ML estimates for real and hypothetical materials (not calculations):

monolayer PdS2 on Bi(01-12) by ML-r²SCAN+rVV10 => unrelaxed work of separation 0.37 J/m²
monolayer MoTe2/ZrSiS interface by ML-r²SCAN+rVV10 => unrelaxed work of separation 0.32 J/m²
monolayer α-In2Se3 (tetrahedral In down)/Au(111) interface by ML-r²SCAN+rVV10 => unrelaxed work of separation 0.51 J/m²
monolayer MoTe2/Tl(0001) interface by ML-r²SCAN+rVV10 => unrelaxed work of separation 0.48 J/m²
monolayer GaSe/TiC(100) interface by ML-r²SCAN+rVV10 => unrelaxed work of separation 0.40 J/m²
monolayer ZrSe2/Ta2Se interface by ML-r²SCAN+rVV10 => unrelaxed work of separation 0.41 J/m²
monolayer ZrS3/Fe(110) interface by ML-r²SCAN+rVV10 => unrelaxed work of separation 3.64 J/m²
monolayer HfSe2/TiS2 interface by ML-r²SCAN+rVV10 => unrelaxed work of separation 0.24 J/m²
monolayer MoSSe (S side down)/Ti(0001) interface by ML-r²SCAN+rVV10 => unrelaxed work of separation 3.07 J/m²
monolayer MoSe2/Pd(111) interface by ML-r²SCAN+rVV10 => unrelaxed work of separation 1.32 J/m²
monolayer PdSe2/Mg(0001) interface by ML-r²SCAN+rVV10 => unrelaxed work of separation 3.45 J/m²
monolayer MoS2/Mo(100) interface by ML-r²SCAN+rVV10 => unrelaxed work of separation 2.69 J/m²